C8H18Cl4O5 in #5 / ML-r2SCAN + spin-orbit coupling / r2SCAN gap with SOC 5.18 eV
InHBrI in #186 / ML-r2SCAN + spin-orbit coupling / r2SCAN gap with SOC 2.36 eV
rubidium indium antimonide (Rb2InSb2) in #62 / ML-r2SCAN + spin-orbit coupling / r2SCAN gap with SOC 1.05 eV
LaSb3Te6 in #11 / ML-r2SCAN + spin-orbit coupling / r2SCAN gap with SOC 0.40 eV
Sb(SeO4)F3 in R3m / ML-r2SCAN + spin-orbit coupling / r2SCAN gap with SOC 2.97 eV
Bi3Ca3Rb3As4Se3 in #8 / ML-r2SCAN + spin-orbit coupling / r2SCAN gap with SOC 0.53 eV
Fr2Zn8Se7S2 in P-3m1 / ML-r2SCAN + spin-orbit coupling / r2SCAN gap with SOC 1.76 eV
ZnNaSbO4 in #143 / ML-r2SCAN + spin-orbit coupling / r2SCAN gap with SOC 2.47 eV
strontium gallium phosphide (SrGa2P2) in #194 / ML-r2SCAN + spin-orbit coupling / r2SCAN gap with SOC 0.37 eV
Cs3MgInSn3 in P212121 / ML-r2SCAN + spin-orbit coupling / r2SCAN gap with SOC 1.13 eV
rubidium lithium cadmium sulfide (RbLiCdS2) in #12 / ML-r2SCAN + spin-orbit coupling / r2SCAN gap with SOC 2.43 eV
Ga2SiSe in #33 / ML-r2SCAN + spin-orbit coupling / r2SCAN gap with SOC 1.37 eV